Machine-learning estimates, not calculations

Compound; Space group; Case; Functional; Remark; Result
beta-Si3N4; -; Ag_Si-V_N complex; ML-estimated HSE06; -; pair binding energy (Ag_Si(-3) + v_N(0) → Ag_Si–v_N(-3)) 2.54 eV
α-Al2O3; R-3c; nearest-neighbour configuration of the I-on-O substitution and a single Ni interstitial; ML-HSE06; -; pair binding energy (I_O(-1) + Ni_i(0) → I_O–Ni_i(-1)) 1.02 eV
4H-SiC; -; Sn on C moving with a neighbouring V_C in the 0 charge state; surrogate r2SCAN; -; migration barrier 5.42 eV
wurtzite ZnO; -; N_int^-1; ML-predicted HSE06; -; kinetic barrier to long-range diffusion 1.52 eV
alpha-quartz SiO2; P3221; nearest-neighbor pair of interstitial hydrogen and interstitial carbon; estimated HSE06; -; binding energy (Fermi level at the valence band's top) -1.65 eV
monoclinic HfO2; P21/c; Na on Hf's site next to a vacancy of Hf; estimated HSE06; shallow levels aren't counted; thermodynamic charge transition level (-3/-5) from the valence band 2.52 eV
h-BN; P63/mmc; nearest-neighbor pair of Na replacing a B atom and In at a B site; surrogate HSE06; -; complex binding energy, In_B(0) + Na_B(-1) → In_B–Na_B(-1) 1.16 eV
wurtzite GaN; P63mc; substitutional W on the Ga site adjacent to W on the Ga sublattice; ML-HSE06; -; stabilization energy of the pair in W_Ga(0) + W_Ga(+1) → W_Ga–W_Ga(+1) 0.71 eV
YOF; R-3m; Ti interstitial [+4], rhombohedral; estimated HSE06; -; energy barrier for diffusion (excluding formation) 2.18 eV
CaF2; Fm-3m; migration of interstitial Sb, fluorite-type, charge -1; ML-predicted r2SCAN; -; long-range migration barrier 0.71 eV
Hf0.5Zr0.5O2 in hafnia's polar orthorhombic form, with Hf and Zr in alternate (001) planes; -; Be on Zr's site next to interstitial Hf; ML-HSE06; -; binding energy (Fermi level at mid-gap) 3.5 eV
tetragonal SrTiO3; -; first-neighbour pair formed by N at a site normally held by O and the N-on-O substitution; surrogate HSE06; shallow levels aren't counted; transition level for +2/-2 relative to the VBM 2.02 eV